Estimates for ideal, clean interfaces

fcc Co(100) on an orthorhombic SrHfO3(010) substrate; ML-estimated r2SCAN+rVV10 (remark: this method failed a lab check: work of separation); interface separation energy: 1.39 J/m^2
hexagonal SrPd5(10-10) on a tetragonal MgSiAs2(110) substrate; ML-estimated r2SCAN+rVV10 (remark: this method failed a lab check: work of separation); interface separation energy: 2.88 J/m^2
Zr(0001) on GaN(11−20) (wurtzite structure); ML-estimated r2SCAN+rVV10 (remark: this method failed its lab check); work of interfacial separation per unit area: 3.18 J/m^2
monoclinic V2O5(001) on a 4H SiC(0001)A substrate; ML-estimated r2SCAN+rVV10; interface separation energy: 2.17 J/m^2
hexagonal Pd2Ge(11-21) on a tetragonal Sn(100) substrate; ML-estimated r2SCAN+rVV10; interface separation energy: 1.71 J/m^2
orthorhombic InPO4(001) on a trigonal SiO2(01-11) substrate; ML-estimated r2SCAN+rVV10; interface separation energy: 1.44 J/m^2
P4132 Nb3Al2C(100) on I41md NbP(001); ML-estimated r2SCAN+rVV10; interface separation energy: 4.12 J/m^2
rhombohedral NdAlO3(0001) on a cubic LaN(100) substrate; ML-estimated r2SCAN+rVV10; interface separation energy: 0.98 J/m^2
tetragonal Nb21S8(100) on a bcc Li(100) substrate; ML-estimated r2SCAN+rVV10; interface separation energy: 1.81 J/m^2
Cmcm TiSi2(001) on Cmcm Al2TiO5(011); ML-estimated r2SCAN+rVV10 (remark: this method failed a lab check: work of separation); interface separation energy: 0.84 J/m^2
tetragonal Co2B(110) on a hexagonal Na3Sb(10-10) substrate; ML-estimated r2SCAN+rVV10 (remark: this method failed a lab check: work of separation); interface separation energy: 1.65 J/m^2
cubic LuMg(110) on a cubic LaRh2(100) substrate; ML-estimated r2SCAN+rVV10; interface separation energy: 3.3 J/m^2
hexagonal YCu5(10-10) on an orthorhombic LiC(101) substrate; ML-estimated r2SCAN+rVV10 (remark: this method failed a lab check: work of separation); interface separation energy: 1.39 J/m^2
AlB2-type YSi2(11-20) on a cubic Ta3Al2C(110) substrate; ML-estimated r2SCAN+rVV10; interface separation energy: 2.87 J/m^2
Pm-3m CsPbF3(110) on P4mm BaTiO3(100); ML-estimated r2SCAN+rVV10; interface separation energy: 1.37 J/m^2
P3121 BeF2(10-10) on Fm-3m Li2S(110); ML-estimated r2SCAN+rVV10; interface separation energy: 0.85 J/m^2
monoclinic LuTaO4(010) on a rhombohedral MgB9N(10-11) substrate; ML-estimated r2SCAN+rVV10; interface separation energy: 1.24 J/m^2
C2/c Cu6Sn5(100) on Pnma ScAlO3(100); ML-estimated r2SCAN+rVV10 (remark: this method failed a lab check: work of separation); interface separation energy: 0.95 J/m^2
hexagonal Ho(10-11) on a cubic LaMg2(110) substrate; ML-estimated r2SCAN+rVV10; interface separation energy: 1.99 J/m^2
cubic Ca3SnO(110) on an orthorhombic BaPbO3(121) substrate; ML-estimated r2SCAN+rVV10; interface separation energy: 2.52 J/m^2
P21/m MoTe2(001) on P6/mmm YbSi2(11-20); ML-estimated r2SCAN+rVV10; interface separation energy: 0.67 J/m^2
Rh(001) on NbO(110) (niobium monoxide structure); ML-estimated r2SCAN+rVV10 (remark: this method has passed no lab check, and failed one on pairs that react); work of interfacial separation per unit area: 4.06 J/m^2
cubic YMg(110) on a cubic GaP(110) substrate; ML-estimated r2SCAN+rVV10 (remark: this method failed a lab check: work of separation); interface separation energy: 2.48 J/m^2
C15 YPt2(110) on a rhombohedral KLaO2(10-14) substrate; ML-estimated r2SCAN+rVV10 (remark: this method failed a lab check: work of separation); interface separation energy: 1.19 J/m^2